{"formula": "Cu₂MgSnTe₃Se", "sg": "Cm", "xc": "ML-r2SCAN+rVV10", "remark": "without LO-TO splitting", "highest-frequency Γ mode without LO–TO splitting [cm-1]": 266}
{"formula": "Mn₂FeSe₄", "sg": "P3m1", "xc": "ML-r²SCAN", "remark": "without LO-TO splitting", "highest-frequency Γ mode without LO–TO splitting [cm-1]": 251}
{"formula": "Sr₄CrSnV₂O₁₂", "sg": "Cmmm", "xc": "ML-r2SCAN+U", "remark": "without LO-TO splitting", "highest-frequency Γ mode without LO–TO splitting [cm-1]": 811}
{"formula": "Sr₃Mg₃As₂PO₁₅", "sg": "Cc", "xc": "ML-r2SCAN+U", "remark": "without LO-TO splitting", "highest-frequency Γ mode without LO–TO splitting [cm-1]": 1029}
{"formula": "BaSc₂(TeO₃)₄", "sg": "P1̄", "xc": "ML-r2SCANh", "remark": "without LO-TO splitting", "highest-frequency Γ mode without LO–TO splitting [cm-1]": 825}
{"formula": "LaSb₃(PO₄)₆", "sg": "R3", "xc": "ML-r2SCAN+U", "remark": "without LO-TO splitting", "highest-frequency Γ mode without LO–TO splitting [cm-1]": 1276}
{"formula": "GdNbO₄", "sg": "C2/c", "xc": "ML-r²SCAN", "remark": "without LO-TO splitting", "highest-frequency Γ mode without LO–TO splitting [cm-1]": 800}
{"formula": "Pb₃Cu₃TeO₆(PO₄)₂", "sg": "C2/c", "xc": "ML-r2SCANh", "remark": "without LO-TO splitting", "highest-frequency Γ mode without LO–TO splitting [cm-1]": 1079}
{"formula": "FrInSe₂", "sg": "I4̄3m", "xc": "ML-r2SCAN+rVV10", "remark": "without LO-TO splitting", "highest-frequency Γ mode without LO–TO splitting [cm-1]": 220}
{"formula": "CaZnP₂O₇", "sg": "P1̄", "xc": "ML-r2SCAN+U", "remark": "without LO-TO splitting", "highest-frequency Γ mode without LO–TO splitting [cm-1]": 1190}
{"formula": "Ca₆N₂Te₃", "sg": "I4/mmm", "xc": "ML-r2SCAN+rVV10", "remark": "without LO-TO splitting", "highest-frequency Γ mode without LO–TO splitting [cm-1]": 510}
{"formula": "SrCu₃Ag₃F₁₁", "sg": "Cc", "xc": "ML-r²SCAN", "remark": "without LO-TO splitting", "highest-frequency Γ mode without LO–TO splitting [cm-1]": 498}
{"formula": "AgBiHfTiO6", "sg": "R3", "xc": "ML-HSE", "remark": "without LO-TO splitting", "highest-frequency Γ mode without LO–TO splitting [cm-1]": 798}
{"formula": "InBi₃S₆", "sg": "C2", "xc": "ML-r2SCAN+rVV10", "remark": "without LO-TO splitting", "highest-frequency Γ mode without LO–TO splitting [cm-1]": 301}
{"formula": "Si₇TeAs₁₂PPt₃", "sg": "P2₁", "xc": "ML-r²SCAN", "remark": "without LO-TO splitting", "highest-frequency Γ mode without LO–TO splitting [cm-1]": 460}
{"formula": "Li₁₁HfSb₅", "sg": "P6₃", "xc": "ML-r²SCAN", "remark": "without LO-TO splitting", "highest-frequency Γ mode without LO–TO splitting [cm-1]": 409}